Q: What does ML-r2SCAN give for Cr4Nb2W3(101) surface (space group I4/mmm)?
A: The work function is 3.98 eV.

Q: What does ML-r2SCAN give for Ni5Si3(221) surface (space group Cmmm)?
A: The work function is 4.98 eV.